Estimated by a model fitted to DFT

surrogate r2SCAN+rVV10 gives the Ti5Si4(001)/CaO2(001) interface (remark: this method failed a lab check: work of separation) a work of separation (WoS) of 6.69 J m⁻².
surrogate r2SCAN+rVV10 gives Pd(001) on TiSi(001) (FeB structure) (remark: this method has passed no lab check, and failed one on pairs that react) an interfacial cleavage energy of 4.18 J m⁻².
surrogate r2SCAN+rVV10 predicts that the InTaO4(010)/AlInN2(010) [wurtzite (10-10)] interface has a work of separation (WoS) of 2.44 J m⁻².
surrogate r2SCAN+rVV10 predicts that Pm-3m YAg(100) on Fm-3m Cu(111) has a work of separation (WoS) of 2.96 J m⁻².
surrogate r2SCAN+rVV10 gives the Ac(110)/PtGe(101) interface a work of separation (WoS) of 2.68 J m⁻².
surrogate r2SCAN+rVV10 predicts that the YPt3(100)/cubic GeTe(110) interface (remark: this method failed a lab check: work of separation) has a work of separation (WoS) of 2.62 J m⁻².
surrogate r2SCAN+rVV10 gives the HoTl(111)/WS2(0001) interface (remark: this method failed a lab check: work of separation) a work of separation (WoS) of 1.23 J m⁻².
surrogate r2SCAN+rVV10 predicts that the tetragonal ZrO2(100)/B(11-20) interface has a work of separation (WoS) of 2.02 J m⁻².